## BiCuW2O8 (bismuth copper tungsten oxide) [P-1, No. 2], nickel substitutional on copper, optimal growth conditions for forming the defect
ML-r2SCAN with HSE06 band edges results
remark: further charges may be stable
E_form (EF at midgap): 0.8 eV